Estimated by a model fitted to DFT

ML-HSE06 run on α-quartz silicon dioxide in P3₂21, P_{Si}–Sc_{Si} center finished: binding energy of the complex (positive if bound) for (P_{Si}-Sc_{Si})• from P_{Si}• + Sc_{Si}× = 0.69 eV
ML-predicted HSE06 run on HfSiO4 in I41/amd, C on Hf's site next to Na on Hf's site (remark: shallow levels aren't counted) finished: (+2/+1) CTL above the VBM = 0.31 eV
surrogate HSE06 run on monoclinic gallia, P_{O}–Fᵢ center finished: binding energy of the complex (positive if bound) for (P_{O}-Fᵢ)•• from P_{O}••• + Fᵢ′ = 2.16 eV
estimated HSE06 run on wurtzite GaN in P63mc, Mn on Ga's site next to Mo on Ga's site (remark: shallow levels aren't counted) finished: (+2/+1) CTL above the VBM = 1.34 eV
ML-estimated HSE06 run on diamond cubic silicon, Be_{Si}–Oᵢ center (remark: shallow levels aren't counted) finished: (-1/-2) CTL above the VBM = 0.34 eV
ML-predicted r2SCAN run on cubic gallium(III) phosphide in F4̄3m, N–vacancy pair moving on the P sublattice, zinc-blende, q = -1 finished: migration barrier = 2.62 eV
surrogate HSE06 run on zinc-blende SiGe in F-43m, Pt on Si's site next to interstitial K, an ordered alloy finished: binding energy of the complex (positive if bound) for (Pt_{Si}-Kᵢ)• from Pt_{Si}× + Kᵢ• = 0.3 eV
ML-predicted HSE06 run on monoclinic zirconium oxide in P2₁/c, Ba_{Zr}–C_{O} center (remark: shallow levels aren't counted) finished: (+4/+2) CTL above the VBM = 2.75 eV
ML-estimated HSE06 run on beta-silicon nitride, In_{Si}–Kᵢ center (remark: shallow levels aren't counted) finished: (+1/0) CTL above the VBM = 0.02 eV
ML-HSE06 run on HfO2 in Pca21, Ca on Hf's site next to interstitial Cu finished: binding energy of the complex (positive if bound) for (Ca_{Hf}-Cuᵢ)× from Ca_{Hf}′′ + Cuᵢ•• = 1.15 eV
estimated r2SCAN run on cubic calcium fluoride in Fm3̄m, Ge–vacancy pair moving on the Ca sublattice, fluorite-type, q = -2 finished: migration barrier = 1.75 eV
ML-predicted r2SCAN run on tetragonal stannous oxide in P4/nmm, Geᵢ migration, tetragonal, q = 0 finished: migration barrier = 0.83 eV
ML-HSE06 run on diamond (carbon), complex formed by Sn on a lattice site and vanadium on a lattice site finished: binding energy of the complex (positive if bound) for (Sn_{C}-vanadium_{C})• from Sn_{C}× + vanadium_{C}• = 0.08 eV
surrogate HSE06 run on cubic magnesia in Fm3̄m, Cl_{O}–Ge_{Mg} center finished: binding energy of the complex (positive if bound) for (Cl_{O}-Ge_{Mg})′ from Cl_{O}• + Ge_{Mg}′′ = 1.64 eV
surrogate HSE06 run on 4H-silicon carbide, Cl_{C}–Cl_{C} center (remark: shallow levels aren't counted) finished: (+1/0) CTL above the VBM = 2.39 eV
ML-predicted HSE06 run on diamond-cubic germanium in Fd3̄m, Feᵢ–Feᵢ center finished: binding energy of the complex (positive if bound) for (Feᵢ-Feᵢ)× from Feᵢ× + Feᵢ× = 0.32 eV